Predictions of a model fitted to DFT for materials that may not exist (not first-principles results):

We ran ML-r2SCAN+rVV10 on Rb$_{3}$CaICl$_{4}$ (space group C2/m) and found that its bulk modulus is 18 GPa.
When K$_{4}$Gd$_{2}$MgHfO$_{8}$ (space group Cmcm) is calculated with ML-r2SCAN+rVV10, the bulk modulus is 89 GPa.
We ran ML-r2SCAN+rVV10 on RbCa$_{6}$SnBi$_{3}$Te$_{3}$ (space group R3) and found that its bulk modulus is 34 GPa.
When Ca$_{5}$Ir$_{6}$O$_{18}$ (space group Im$\bar{3}$) is calculated with ML-r2SCAN, the bulk modulus is 130 GPa.